Estimates, from a fitted model

# ML-estimated band gap [eV]; ML-estimated bulk modulus [GPa]; ML-estimated Debye temperature [K]; ML-estimated thermal conductivity κ [W/(m K)]
Zr0.8Ta1.2N3.03O0.12: 1.7 260 480 4.73
BaGaAlSe4: 3.3 32 210 1.17
Mn0.4Cd0.6Se: 2.2 50 190 2.26
Zn0.4Hg0.6O: 2.2 72 190 3.04
Tl2B2O7: 2.7 100 320 5.01
Zn0.25Cd0.75Te: 1.6 43 170 2.62
MgTeRuO6 (P-31c): 1.3 130 480 5.8
Rb0.92K0.08ErZnTe3: 1.7 22 160 0.88
Zn2CdIn6Ni9Te21: 0.49 42 180 1.34
InSb0.5P0.5: 0.58 58 240 7.1
BaSiHgS4 (Ama2): 3.4 37 210 0.70
Li0.89Zn0.11Ge1.9Ga0.1N3: 3.7 140 620 15.4
TiReS4: 0.61 52 280 8.2
NiSeSO: 1.4 42 270 5.1
La0.7Pr0.3P: 0.49 80 310 1.94
CsPbI2.51Br0.49: 1.9 13 110 0.239
LiCuAs2Se4: 1.2 30 210 1.14
TlInGeSe4: 1.8 23 160 0.56
KPrTiO4: 3.9 110 450 1.97
Yb1.8Al0.2CdSe4: 1.8 59 190 1.54
O0.1S0.9: 2.7 10 190 1.65
Mg0.34Ba0.66GeN2: 3.3 120 440 5.3
Mg4CsSb3O12: 4.2 100 450 3.47
CuIn0.1Ga0.9S2: 2.3 90 340 4.36